Output of a DFT surrogate for possibly hypothetical materials (not first-principles results):

In0.5Ga0.5As0.9375Sb0.0625/AlAs0.6875Sb0.3125 on GaP0.4375Sb0.5625(001) by ML-HSE06+SOC (remark: this method failed a lab check) → electron barrier from the first layer into the second 0.73 eV
aluminum oxide (Al2O2) [P63/mmc, no. 194] by ML-r2SCAN+U+rVV10 → shear modulus 47.3 GPa
NbFeSb(110)/CaZrO3(001) heterointerface by ML-r2SCAN+rVV10 with HSE06 band edges → valence offset (film less substrate) 3.68 eV
Zr2In3Mg [Cm] by ML-r2SCAN meta-GGA → formation energy -0.31 eV per atom